Estimates for ideal, clean interfaces

compound	functional	remark	work of separation [J/m²]
WSe₂(0001) (P6₃/mmc) on top of AlGa₃N₄(010) (Cm) [wurtzite (11-20)]	surrogate r2SCAN+rVV10	-	0.4
Fm-3m Co(100) on Fm-3m TbAs(100)	surrogate r2SCAN+rVV10	-	2.47
CsAgO(110) (I4/m) on top of WSe₂(0001) (P6₃/mmc)	surrogate r2SCAN+rVV10	-	0.34
Ti(101̄0) (P6₃/mmc) on top of BaHI(001) (P4/nmm)	surrogate r2SCAN+rVV10	this method failed a lab check: work of separation	0.84
AlTi₄N₃(0001) (P6₃/mmc) on top of YbHg(110) (Pm3̄m)	surrogate r2SCAN+rVV10	-	2.87
MoP(101̄1) (P6̄m2) on top of Tl(0001) (P6₃/mmc)	surrogate r2SCAN+rVV10	-	1.88
Ti₂C(110) (Fd3̄m) on top of Nb₃Sn(110) (Pm3̄n)	surrogate r2SCAN+rVV10	-	4.28
HgIn(011̄2) (R3̄m) on top of HoTl(100) (Pm3̄m)	surrogate r2SCAN+rVV10	-	2.15
Li₃Sb(111) (Fm3̄m) on top of RbLuSe₂(101̄4) (R3̄m)	surrogate r2SCAN+rVV10	-	0.6
NiAl(110) (Pm3̄m) on top of Ga(001) (Cmce)	surrogate r2SCAN+rVV10	-	2.01
LiTl(100) (Pm3̄m) on top of Cu₂SnTe₃(010) (Imm2)	surrogate r2SCAN+rVV10	-	1.14
NbRh₃(100) (Pm3̄m) on top of Cu(110) (Fm3̄m)	surrogate r2SCAN+rVV10	-	3.73
P63mc ZnO(10-10) on F-43m BP(110)	surrogate r2SCAN+rVV10	-	1.3
InSe(0001) (P6̄m2) on top of Bi₂O₂Se(112) (I4/mmm)	surrogate r2SCAN+rVV10	-	0.31
Y₅Si₃(101̄0) (P6₃/mcm) on top of CoSi(100) (P2₁3)	surrogate r2SCAN+rVV10	-	3.03
PbI₂(0001) (P6₃mc) on top of YCuS₂(100) (Pnma)	surrogate r2SCAN+rVV10	-	0.25